Machine-learning estimates, not calculations

θ-Al₂O₃, Te_O–V_O pair by estimated HSE06 -> complex binding energy (positive = bound) for neutral defects 0.88 eV
wurtzite AlN, As_Al–Ca_Al pair by ML-estimated HSE06 -> complex binding energy (positive = bound) for neutral defects 2.9 eV
α-quartz SiO₂ (P3₂21), C_Si–Liᵢ pair by surrogate HSE06 -> complex binding energy (positive = bound) for C_Si (q = +1) + Liᵢ (q = +1) -> (C_Si–Liᵢ) (q = +2) -0.51 eV
orthorhombic HfO₂ (Pca2₁), Nb_Hf–V_O pair by surrogate HSE06 -> complex binding energy (positive = bound) for n-type limit, E_F = E_c 0.59 eV
β-Si₃N₄ (P6₃/m), Te_N–Te_N pair by estimated HSE06 -> complex binding energy (positive = bound) for E_F = E_v + E_g/2 -0.33 eV
HfZrO4 (Pc), Ge on Hf's site next to Ti on Hf's site, an ordered alloy by ML-predicted HSE06 -> complex binding energy (positive = bound) for Ge_Hf (q = 0) + Ti_Hf (q = -1) -> (Ge_Hf–Ti_Hf) (q = -1) 0.13 eV
HfSiO4 (I41/amd), Si on Hf's site next to interstitial K by ML-HSE06 -> complex binding energy (positive = bound) for p-type limit, E_F = E_v 0.35 eV
monoclinic ZrO₂, Ga_Zr–Se_O pair by surrogate HSE06 -> complex binding energy (positive = bound) for Ga_Zr (q = -1) + Se_O (q = +4) -> (Ga_Zr–Se_O) (q = +3) 2.57 eV
zincblende ZnS, Liᵢ–Naᵢ pair by estimated HSE06 -> complex binding energy (positive = bound) for neutral defects 1.06 eV
diamond cubic Si (Fd-3m), As on Si's site next to interstitial Li by ML-predicted HSE06 -> complex binding energy (positive = bound) for As_Si (q = +1) + Liᵢ (q = +1) -> (As_Si–Liᵢ) (q = +2) -0.47 eV
4H-SiC, complex of Pd at the Si position and a vanadium interstitial by ML-estimated HSE06 -> complex binding energy (positive = bound) for Pd_Si (q = -1) + vanadiumᵢ (q = +2) -> (Pd_Si–vanadiumᵢ) (q = +1) 2.37 eV
hexagonal BN, Al_B–Sc_B pair by ML-predicted HSE06 -> complex binding energy (positive = bound) for Al_B (q = -2) + Sc_B (q = 0) -> (Al_B–Sc_B) (q = -2) 0.95 eV
monoclinic Ga₂O₃, As_O–Mnᵢ pair by ML-estimated HSE06 -> complex binding energy (positive = bound) for neutral defects 1.82 eV
zinc-blende GaAs (F-43m), As on Ga's site next to Na on Ga's site by ML-predicted HSE06 -> complex binding energy (positive = bound) for As_Ga (q = 0) + Na_Ga (q = -2) -> (As_Ga–Na_Ga) (q = -2) 0.24 eV
rhombohedral LaAlO₃ (R3̄c), Ga_Al–Sr_La pair by surrogate HSE06 -> complex binding energy (positive = bound) for neutral defects 0.05 eV
bixbyite In2O3 (Ia-3), Cu on In's site next to Ti on In's site by estimated HSE06 -> complex binding energy (positive = bound) for neutral defects 1.88 eV
wurtzite ZnO (P6₃mc), Cᵢ–Liᵢ pair by ML-predicted HSE06 -> complex binding energy (positive = bound) for neutral defects 0.42 eV
2H-MoS2 (P63/mmc), I on S's site next to Te on S's site by ML-predicted HSE06 -> complex binding energy (positive = bound) for I_S (q = +1) + Te_S (q = 0) -> (I_S–Te_S) (q = +1) -0.11 eV
alpha-GaN, Al_Ga–Nb_Ga pair by ML-HSE06 -> complex binding energy (positive = bound) for p-type limit, E_F = E_v 0 eV
zincblende AlAs (F4̄3m), Hᵢ–Mnᵢ pair by estimated HSE06 -> complex binding energy (positive = bound) for Hᵢ (q = -1) + Mnᵢ (q = +1) -> (Hᵢ–Mnᵢ) (q = 0) 1.18 eV
2H-WSe₂, Al_W–Ti_W pair by ML-estimated HSE06 -> complex binding energy (positive = bound) for Al_W (q = 0) + Ti_W (q = 0) -> (Al_W–Ti_W) (q = 0) 0.34 eV
ceria (CeO2) (Fm-3m), Be on Ce's site next to interstitial H by surrogate HSE06 -> complex binding energy (positive = bound) for neutral defects 3.24 eV